Estimates, from a fitted model

# ML-estimated band gap [eV]; ML-estimated atomic volume [Å³]; ML-estimated optical dielectric constant; ML-estimated linear thermal expansion coefficient [ppm/°C]
BaScC4N7 [P6_3mc] is 4.13 13.98 3.83 9.9
Cs2.92Rb0.08Mg2Cl7 is 7.38 29.0 2.67 33.3
BTe6Mo3F39 is 3.81 15.49 2.44 28.5
Sb1.7Cu0.3S3 is 1.18 23.3 11.8 15.8
Sn0.97V0.03S2 is 2.02 22.7 7.0 11.2
Y2(CN2)3 is 4.11 14.42 3.89 8.4
LiCaSmF6 is 10.70 12.66 2.18 17.1
Ca2InF7 is 8.05 13.10 2.16 17.2
Zn0.9Ni0.1O is 3.28 11.74 3.80 5.6
Ag0.97K0.03InO2 is 2.53 14.67 4.70 6.8
CaMgHgN2 is 1.71 14.90 6.5 12.2
Si0.1SePb0.9 is 0.33 28.3 19.9 19.4
KCa2Ta3O10 is 3.91 13.80 3.86 9.8
Ba2GaNbO6 [Fm-3m] is 3.70 13.09 4.58 9.7
Na2FeGe3S8 is 2.20 22.9 4.78 14.9
Nd0.1Lu1.9S3 is 2.86 23.1 6.0 8.9
Cs3MnCl5 is 5.43 34.3 2.63 32.8
MgZnSn2Sb4 is 0.49 32.3 14.2 6.4
Rb2SnI0.72Br5.28 is 2.19 35.8 3.41 38.3
CeOCl0.86I0.14 is 3.05 19.92 3.87 15.7
Si6Te10Bi is 0.87 31.8 10.8 14.3
Y0.9In1.1O3 is 3.66 13.91 3.78 8.3
ScCuCa0.0294Ba0.0006O2 is 3.94 12.90 4.93 5.5
VSb(SeO4)2 is 2.64 13.44 4.06 13.9